1. CaK(SeO4)2 (space group P-1): ML-r2SCAN elastic constant (C13) 21 GPa
2. Ba5TaN6 (space group C2/m): ML-r2SCAN elastic constant (C13) 45 GPa
3. tantalum iridium telluride (TaIrTe4) (space group Pmn2_1): ML-r²SCAN+rVV10 elastic constant (C13) 15 GPa
4. CrSn2 (space group Fddd): ML-r2SCAN elastic constant (C13) 36 GPa
5. beryllium bromide (BeBr2) (space group P6_3mc): ML-r²SCAN+rVV10 elastic constant (C13) 4 GPa
6. Sc5Si4Hf (space group P4/mmm): ML-r2SCAN elastic constant (C13) 61 GPa
7. RhAg3 (space group P4/mmm): ML-r2SCAN elastic constant (C13) 116 GPa
8. Ba2In3GaAl4 (space group P-4m2): ML-r2SCAN elastic constant (C13) 31 GPa
9. IrPd2Cu (space group P4/mmm): ML-r2SCAN elastic constant (C13) 185 GPa
10. Ag2TeSe2S (space group Cc): ML-r²SCAN+rVV10 and r²SCAN elastic constant (C13) 21 GPa
11. SrPdCuGa5 (space group Imm2): ML-r2SCAN elastic constant (C13) 46 GPa
12. ScMg11Al (space group Cm): ML-r2SCAN elastic constant (C13) 23 GPa
13. Ca2Sc10Al3Ge3 (space group P4/nmm): ML-r2SCAN elastic constant (C13) 39 GPa
14. Na3MgBi3S8 (space group R-3m): ML-r2SCAN elastic constant (C13) 25 GPa
15. MgAu2(SO4)4 (space group Fdd2): ML-r2SCAN elastic constant (C13) 25 GPa
16. ZrPd3Zn2 (space group P-3m1): ML-r2SCAN elastic constant (C13) 103 GPa
17. MgZn2Sn4 (space group Cmmm): ML-r2SCAN elastic constant (C13) 41 GPa
18. Mg8AgHg2 (space group Cmc2_1): ML-r2SCAN elastic constant (C13) 31 GPa
19. Bi4Pd2CuZn (space group P-6m2): ML-r²SCAN+rVV10 elastic constant (C13) 65 GPa
20. W2Si (space group I4/mcm): ML-r2SCAN elastic constant (C13) 206 GPa
21. Zr10Zn4C4N5 (space group P-3m1): ML-r²SCAN+rVV10 elastic constant (C13) 90 GPa
22. SmGdB4C4 (space group C2/m): ML-r2SCAN elastic constant (C13) 58 GPa
23. Sr5Al4Te4S7 (space group Imm2): ML-r²SCAN+rVV10 elastic constant (C13) 26 GPa
24. Ca2AuZnAs (space group Pmna): ML-r2SCAN elastic constant (C13) 36 GPa